All values below are estimates from a machine-learned model of what the named method would give, not calculations or measurements. Some random noise has been added.

ML-r2SCAN interface segregation energy for the LaGe/SiGe(001) interface with the Ga_Si substitutional defect (remark: an idealized interface): about -1.01 eV.
The pairing energy (isolated neutral defects minus neutral pair, positive if bound) that ML-HSE06 assigns to Zn at a site normally held by Al and interstitial vanadium on neighbouring sites in θ-Al2O3 is 6.4 eV.
Using ML-HSE06, we find that the binding energy (drop in energy from two distant neutral defects to one neutral pair) for F occupying one S site next to an interstitial Ti atom in bulk 2H-MoS2 is 1.6 eV.
The entry for Te on the Ge sublattice at the plane of contact between Ga (α-gallium) and Ge(001) (remark: an idealized interface) records the ML-r2SCAN interface segregation energy (lowest-energy interface site minus semiconductor bulk site) as -2.36 eV.
We consider LiF(001) (rock salt structure) covered first with 11.3 atoms of Al per square nanometre and then with Al(001) (remark: not checked against measurements), for which the ML-r2SCAN relaxed work of separation (cost per unit area of detaching the film, with the impurity on the more favourable face) is 0.3 J/m2.
The relaxed separation work (lower of the values for leaving the impurity on the film or on the substrate) for TiAl(101) deposited over 8.8e14 S atoms per square centimetre on Ta2C(01-12) (anti-CdI2 structure) (remark: this method has passed no lab check, and failed one on pairs that react), according to ML-r2SCAN+rVV10, is 2.4 J/m².
The ML-r2SCAN data give the relaxed separation energy per unit area for a layer of Au(111) on a substrate of CoSi(110) (FeSi structure) with 0.55 ML of H sandwiched between them (remark: not checked against measurements) as about 1.1 J/m².
The impurity-modified work of separation obtained with ML-r2SCAN+rVV10 for Sr(001) on ZrC(001) (rock salt structure) with Zr at 11.8 atoms per nm² between them (remark: this method has passed no lab check, and failed one on pairs that react) is 1.19 J/m².
Our ML-HSE06 estimate of the pair binding energy (neutral charge states, negative if unbound) for Ga on the N sublattice paired with one Pd atom in an interstitial position at nearest-neighbour distance in Si2N2O (Cmc21) is 5.7 eV.
Going by ML-HSE06, the neutral-state binding energy for a defect pair in HfSiO4 with Ga occupying one Hf site next to the Si vacancy should be 1.5 eV.
For the binding energy (energy released when two neutral defects form a neutral pair) of the first-neighbour pair formed by interstitial Cu and interstitial Sc in GaN, ML-HSE06 yields about 1.21 eV.
